At the ML-r2SCAN+U+rVV10 level, Ti3(SeO4)4·14H2O [P-1] shows a predicted band gap of 3.56 eV.

According to an ML model of a dielectric-dependent hybrid with spin–orbit coupling, the LaScO₃/Ba₀.₅Ca₀.₅TiO₃ heterojunction, (001) orientation, at the in-plane lattice constant of BaSnO₃ (remark: this method failed a lab check) has an electron barrier from the first layer into the second of -2.63 eV.

At the ML-DFT-r2SCAN level, amorphous HfO₂ with a largely disordered LaW metal gate (remark: a learned potential made the glass; this method failed a lab check) shows an effective work function of 3.33 eV.

According to ML-DFT-r2SCAN, trigonal ordered Ba₀.₈₇₅Ca₀.₁₂₅Ta₄O₁₁ [P312] has a static permittivity of 22.8.

According to ML-DFT-HSE06, orthorhombic Cd₂FeS₃ [Cmc2₁] has an electronic permittivity of 5.58.

At the ML-r2SCANh level, tetragonal Cr₂Nd₂BaO₇ [I4/mmm] shows an electronic permittivity of 4.72.

According to ML-DFT-HSE06, VCrRh2O10 [P3] has a predicted band gap of 0.30 eV.

At the ML-r2SCAN+rVV10 level, tetragonal ZnTl₂CsBr₅ [I4/mcm] shows a mean electron mass of 0.57 electron masses.

At the ML-DFT-r2SCAN level, Te in the Mo matrix (T = 550 K) shows a free energy of segregation to grain boundaries of -1.37 eV.

At the ML-r2SCAN+U level, Mn6Cu3Ni4O16 [P21/m] (remark: without LO-TO splitting) shows a top optical phonon of 655 cm⁻¹.

According to ML-r2SCAN+rVV10, the (103) surface of Mn2HfSe4 [P4122] (from the bulk band edges) has an ionization potential of 5.51 eV.

According to ML-r2SCAN+rVV10, Ba4PtCuZn2 [P-6m2] has a shear modulus of 5.2 GPa.

At the ML-r2SCAN+rVV10 level, single-layer SnO in contact with CoSi₂(110) shows a unrelaxed work of separation of 1.43 J/m².

At the ML-DFT-HSE06 level, tetragonal sulfur dioxide(100) [P4₂/mbc] (from the bulk band edges) shows an ionization potential of 9.14 eV.

At the ML-r2SCAN+rVV10 level, orthorhombic Ac₃NaCN₄ [Pnma] shows a bulk modulus of 82 GPa.

According to ML-DFT-r2SCAN, monoclinic B₃Ir₂Rh [C2] has a predicted band gap of 0.00 eV.

According to ML-r2SCAN+rVV10 with HSE06 band edges, single-layer PtS₂ in contact with Bi(01-12) (remark: this method failed a lab check) has an electron barrier of 0.65 eV.

According to ML-DFT-r2SCAN, CsLaZnTe3 [Cmcm] has an electronic permittivity by r2SCAN of 5.78.

At the ML-r2SCAN+rVV10 level, amorphous 93SiO₂-7GeO₂ (mol%) (remark: a learned potential made the glass) shows a formation energy of -2.88 eV/atom.

At the ML-r2SCAN+rVV10 level, Pm-3m TiRu(100) on P63/mmc SrIn2P2(0001) (remark: this method failed a lab check) shows a work of separation of 3.01 J/m².

According to ML-r2SCAN+rVV10, P63/mmc Ti(10-10) on Fm-3m GeTe(100), fit 2 (remark: this method failed a lab check) has a work of separation of 3.03 J/m².

At the ML-DFT-r2SCAN level, orthorhombic Ta₉C [Amm2] shows an energy of formation of -0.15 eV per atom.

According to ML-HSE06, on the structure from r2SCAN+U, NiMnSc2O6 [P21/c] has an electronic permittivity of 5.53.

At the ML-r2SCAN+rVV10 level, Tl(0001) on top of B-terminated Mo₂B(001) (remark: this method failed a lab check) shows a work of separation of 1.54 J/m².

According to ML-DFT-r2SCAN, amorphous HfO₂ with an Au₃In metal gate (remark: a learned potential made the glass) has a unrelaxed work of separation of 0.75 J/m².

At the ML-r2SCAN+rVV10 with HSE06 band edges level, Co(0001) on top of ThO₂(111) shows an electron barrier of 2.36 eV.

According to ML-r2SCAN+U, monoclinic Cu₃CaNb₄As₁₆ [Pm] has a predicted band gap of 0.00 eV.

At the ML-DFT-r2SCAN level, orthorhombic Bi₁₀Sn₃Ba₂As₃F₃₁ [Pmmn] shows an energy of formation of -2.43 eV per atom.

According to ML-r2SCAN with HSE06 band edges, a LaPt₂ contact to SiGe(110) (remark: this method failed a lab check) has an electron barrier of 0.73 eV.

According to ML-HSE06 with spin-orbit coupling where it matters, averaged at 300 K, over all directions, tetragonal ordered CdGaSi₀.₅Ge₀.₅As₇ [I-4] has a mean hole mass in HSE06 of 0.46 mₑ.

According to ML-r2SCAN with hybrid band edges, a GaN channel with an amorphous Y₀.₇Mg₀.₃O₁.₃₅ dielectric (remark: a learned potential made the glass; this method failed a lab check) has an electron barrier of 1.32 eV.

At the ML-r2SCAN+rVV10 with HSE06 band edges level, I41/amd BaCu2O2(100) on P63mc InN(10-10) shows a valence offset (film less substrate) of 0.17 eV.